{"compound": "Al7GaO12", "space_group": "R-3", "system": "magnesium-for-gallium substitution", "method": "ML-DD-RSH-CAM", "remark": "further charges may be stable", "(0/1-) charge transition level above the VBM [eV]": 2.13}
{"compound": "Al2GeI8", "space_group": "C2/m", "system": "germanium-on-iodine antisite", "method": "ML-DD-RSH-CAM", "remark": "further charges may be stable", "(0/1-) charge transition level above the VBM [eV]": 2.14}
{"compound": "C10H8Cl4O6Pb", "space_group": "C2/c", "system": "N on O's site", "method": "ML-r2SCAN+rVV10 with HSE06 band edges", "remark": "further charges may be stable", "(0/1-) charge transition level above the VBM [eV]": 1.98}
{"compound": "S3Sr", "space_group": "P-421m", "system": "phosphorus-for-sulfur substitution", "method": "ML-DFT-HSE06", "remark": "further charges may be stable", "(0/1-) charge transition level above the VBM [eV]": 1.10}
{"compound": "AsMgPSn", "space_group": "Ama2", "system": "tellurium-for-phosphorus substitution", "method": "ML-r2SCAN with HSE06 band edges", "remark": "further charges may be stable", "(0/1-) charge transition level above the VBM [eV]": 1.48}
{"compound": "luzonite-type As4Ga3In", "system": "nickel-for-indium substitution", "method": "ML-DD-RSH-CAM", "remark": "further charges may be stable", "(0/1-) charge transition level above the VBM [eV]": 0.21}
{"compound": "chalcopyrite As2BeGe", "system": "gold-for-beryllium substitution", "method": "ML-DFT-HSE06", "remark": "further charges may be stable", "(0/1-) charge transition level above the VBM [eV]": 0.33}
{"compound": "Ba2MgWO6", "space_group": "Fm-3m", "system": "Pd on Ba's site", "method": "ML-DFT-HSE06", "remark": "further charges may be stable", "(0/1-) charge transition level above the VBM [eV]": 3.04}
{"compound": "F2O3Te2", "space_group": "P-1", "system": "nitrogen-for-oxygen substitution", "method": "ML-r2SCAN+rVV10 with HSE06 band edges", "remark": "further charges may be stable", "(0/1-) charge transition level above the VBM [eV]": 1.44}
{"compound": "N2WZn", "space_group": "P63/mmc", "system": "zirconium-for-tungsten substitution", "method": "ML-DFT-HSE06", "remark": "further charges may be stable", "(0/1-) charge transition level above the VBM [eV]": 0.04}
{"compound": "GeSi2O6", "space_group": "C2/c", "system": "Be on Ge's site", "method": "ML-DFT-HSE06", "remark": "further charges may be stable", "(0/1-) charge transition level above the VBM [eV]": 1.97}
{"compound": "F5GaMg", "space_group": "C2221", "system": "manganese-for-gallium substitution", "method": "ML-r2SCAN with HSE06 band edges", "remark": "further charges may be stable", "(0/1-) charge transition level above the VBM [eV]": 5.64}
{"compound": "Ag2CdGeS4", "space_group": "I-4", "system": "cadmium-on-germanium antisite", "method": "ML-r2SCAN with HSE06 band edges", "remark": "further charges may be stable", "(0/1-) charge transition level above the VBM [eV]": 0.59}
{"compound": "O4PtTi", "space_group": "Cm", "system": "nitrogen-for-oxygen substitution", "method": "ML-r2SCAN with HSE06 band edges", "remark": "further charges may be stable", "(0/1-) charge transition level above the VBM [eV]": 1.60}
{"compound": "Sr3B2S6", "space_group": "C2/c", "system": "Li on Sr's site", "method": "ML-r2SCAN with HSE06 band edges", "remark": "further charges may be stable", "(0/1-) charge transition level above the VBM [eV]": 0.80}
{"compound": "P4SiSnZn2", "space_group": "I-4", "system": "carbon-for-phosphorus substitution", "method": "ML-r2SCAN with HSE06 band edges", "remark": "further charges may be stable", "(0/1-) charge transition level above the VBM [eV]": 0.05}
{"compound": "Ba3F9Fe", "space_group": "Pnma", "system": "missing fluorine atom", "method": "ML-DD-RSH-CAM", "remark": "further charges may be stable", "(0/1-) charge transition level above the VBM [eV]": 8.02}
{"compound": "N2SiZn", "space_group": "Pna21", "system": "nitrogen self-interstitial", "method": "ML-DD-RSH-CAM", "remark": "further charges may be stable", "(0/1-) charge transition level above the VBM [eV]": 3.47}
{"compound": "AgCuZnSiTe4", "space_group": "I-4", "system": "Li on Zn's site", "method": "ML-r2SCAN+rVV10 with HSE06 band edges", "remark": "further charges may be stable", "(0/1-) charge transition level above the VBM [eV]": 0.04}
{"compound": "GeMg2", "space_group": "Fm-3m", "system": "aluminum-for-germanium substitution", "method": "ML-DFT-HSE06", "remark": "further charges may be stable", "(0/1-) charge transition level above the VBM [eV]": 0.08}
{"compound": "O5Sb2", "space_group": "P21/m", "system": "missing antimony atom", "method": "ML-DFT-HSE06", "remark": "further charges may be stable", "(0/1-) charge transition level above the VBM [eV]": 1.89}
{"compound": "Ge2MnSe2Te", "space_group": "P-43m", "system": "missing tellurium atom", "method": "ML-DFT-HSE06", "remark": "further charges may be stable", "(0/1-) charge transition level above the VBM [eV]": 0.73}
{"compound": "Cs5Nb2S4Cl9", "space_group": "Immm", "system": "interstitial H", "method": "ML-r2SCAN+rVV10 with HSE06 band edges", "remark": "further charges may be stable", "(0/1-) charge transition level above the VBM [eV]": 1.33}
{"compound": "SrTaF7", "space_group": "P21/m", "system": "S on F's site", "method": "ML-r2SCAN with HSE06 band edges", "remark": "further charges may be stable", "(0/1-) charge transition level above the VBM [eV]": 4.88}